Machine-learning estimates, not calculations

Compound	Method	Remark	Work of separation [J/m²]
Fm-3m VN (100) on a Fddd Ag2SeO4 (011) substrate	ML-estimated r2SCAN+rVV10	this method failed a lab check: work of separation	1.03
Fm-3m Au (100) on a R-3m TlBiS2 (0001) substrate	ML-estimated r2SCAN+rVV10	this method failed a lab check: work of separation	0.72